Estimates for ideal, clean interfaces

a calcium chloride (010) [Pnnm]/RbNdS₂(10-14) [R-3m] junction was studied in ML-r2SCAN+rVV10, where its work of separation equals 0.52 J/m².
Within ML-r2SCAN+rVV10, a lanthanum oxide (01-11) [P-3m1]/actinium oxide (0001) [P-3m1] junction is found to have a work of separation of 1.43 J/m².
Within ML-r2SCAN+rVV10, P63/mmc SrIn2P2(0001) on C2/c CaGa4O7(110) is found to have a work of separation of 1.63 J/m².
a NbRu(101) [P4/mmm]/silver cobalt oxide (10-10) [P6₃/mmc] junction was studied in ML-r2SCAN+rVV10 (remark: this method failed a lab check: work of separation), where its work of separation equals 3.03 J/m².